Estimates for ideal, clean interfaces

I4/mmm WSi2(001) on Fm-3m Ir(111) was studied in ML-estimated r2SCAN+rVV10, where its separation work equals 4.89 J m⁻².
SrHg(100) covered by ytterbium disilicide (11-21) was studied in ML-estimated r2SCAN+rVV10, where its separation work equals 1.7 J m⁻².